Estimated by a model fitted to DFT

Compound  Method  Remark  Result
TiW (111) [bcc (111)]/CoGa<sub>3</sub> (111)  ML-predicted r2SCAN+rVV10  -  work of interfacial separation 4.09 J m-2
P4/mmm CuAu(110) on P4/mmm SrNb4O6(001)  ML-predicted r2SCAN+rVV10  -  work of interfacial separation 1.45 J m-2
P213 RuGe(100) on Pm-3m Ca3SnO(100)  ML-predicted r2SCAN+rVV10  -  work of interfacial separation 1.54 J m-2
Im-3m W(110) on Pnma Pd3B(010)  ML-predicted r2SCAN+rVV10  -  work of interfacial separation 4.23 J m-2
Gd<sub>2</sub>BiO<sub>2</sub> (101)/GaGeTe (0001)  ML-predicted r2SCAN+rVV10  this method failed a lab check: work of separation  work of interfacial separation 0.65 J m-2
FeNi<sub>3</sub> (100)/NbGe<sub>2</sub> (10-10)  ML-predicted r2SCAN+rVV10  -  work of interfacial separation 3.91 J m-2
P4/nmm InBi(001) on I-4 Zr3Te(100)  ML-predicted r2SCAN+rVV10  -  work of interfacial separation 1.88 J m-2
ZnF<sub>2</sub> (110)/Ag<sub>2</sub>GeS<sub>3</sub> (110)  ML-predicted r2SCAN+rVV10  -  work of interfacial separation 0.63 J m-2
Cu (111) deposited on C40-type VSi<sub>2</sub> (0001)  ML-predicted r2SCAN+rVV10  this method has passed no lab check, and failed one on pairs that react  work of separation (WoS) 3.22 J m-2
Pm-3m FeRh(110) on P63/mmc Ti3SiC2(0001)  ML-predicted r2SCAN+rVV10  -  work of interfacial separation 4.3 J m-2
Pnma YScO3(100) on P42/mnm CoF2(100)  ML-predicted r2SCAN+rVV10  -  work of interfacial separation 1.74 J m-2
Ta<sub>3</sub>B<sub>2</sub> (110)/Sn (101)  ML-predicted r2SCAN+rVV10  -  work of interfacial separation 3.36 J m-2